Calculated results with some random noise added

approximate HSE06 gives Al on Zr's site next to Sc on Zr's site in monoclinic ZrO2 (remark: the host may rearrange around Al_Zr–Sc_Zr(0)) a binding energy, neutral complex from neutral partners of 0.97 eV.